Estimates, from a fitted model

# ML-estimated fundamental band gap [eV]; ML-estimated zero-frequency dielectric constant; ML-estimated Debye temperature θ_D [K]; ML-estimated thermal conductivity [W/(m K)]
Cs2H4HgO2S2: 2.95, 8.8, 147, 0.64
Zn1.8Cd0.2SiO4: 4.92, 7.0, 434, 4.7
Lu0.75Er0.25VO4: 3.66, 10.8, 408, 6.3
PRhSe4: 1.19, 11.7, 202, 4.5
Zn1.5Ni1.5TeO6: 2.94, 10.7, 466, 4.3
Al0.8Ga0.2As0.56Sb0.44 (space group F-43m): 1.53, 11.9, 328, 11
Zn2Ge0.94Si0.06O4: 4.81, 7.2, 375, 6.4
Ni0.97Zn0.03O: 3.84, 12.1, 592, 20
AgO7S2Sb: 3.83, 13.7, 244, 1.0
B0.96C0.04N: 5.82, 6.5, 1227, 77
ScCuCa0.0089Mn0.0011O2: 3.89, 11.6, 451, 6.1
Ba6MnO8: 2.02, 19.4, 290, 1.2
BBa2O6Re: 1.12, 14.3, 349, 2.5
Cs2AgBi0.67Sb0.33Br6: 2.14, 13.4, 138, 0.34
ordered Zn0.5Hg1.5TeCl2: 2.58, 12.2, 135, 0.39
Cs3Sb2Br1.1I7.9 (space group P-3m1): 1.97, 15.8, 113, 0.26
CaZr0.75Sn0.25O3: 5.04, 24.5, 573, 2.9
AgAsZn: 0.43, 24.2, 230, 1.6
orthorhombic AgHfO4Y (space group No. 74): 3.64, 16.8, 335, 2.1
Ag1.75Bi0.575InSb5.175Se11: 0.87, 68, 173, 0.51
Ba4Sn3S9Cl2: 2.38, 11.9, 210, 0.78
orthorhombic Sb2Se1.12S1.88 (space group No. 62): 1.37, 84, 198, 1.1
Sr0.19Zn0.81O: 3.34, 10.3, 386, 3.9
trigonal LiSm0.8Sn0.2P2Se6 (space group No. 163): 1.83, 13.0, 192, 1.0
Co5O12Pr3: 1.10, 14.0, 462, 4.9
Cu2NiO3: 1.40, 11.1, 408, 6.6
Br2MnN4Se6: 2.03, 8.0, 152, 1.7
K0.8Rb0.2HO: 5.27, 7.8, 278, 1.5
monoclinic Ca0.99Ba0.01SbS3 (space group No. 14): 1.90, 18.6, 253, 1.0
DyO4Sb: 4.24, 13.5, 422, 5.6
monoclinic K2Cd1.96Mg0.04Te3 (space group No. 14): 2.05, 10.4, 145, 0.58
As5CoK8Mg2: 0.71, 11.5, 205, 1.2